A fitted model's guesses for possibly hypothetical materials (not first-principles results)

1. non-crystalline Ge47Si25Sb16Te12: ML-r²SCAN (remark: a learned potential made the glass) static dielectric constant 23
2. amorphous Mo68Al32 oxynitride with 10% N: ML-r²SCAN (remark: a learned potential made the glass) static dielectric constant 12
3. non-crystalline 65.4TiO2·15.7Ta2O5·10.1Nb2O5·8.8ZrO2: ML-r²SCAN (remark: a learned potential made the glass) static dielectric constant 26
4. amorphous Te65Ca35 oxide: ML-r²SCAN (remark: a learned potential made the glass) static dielectric constant 16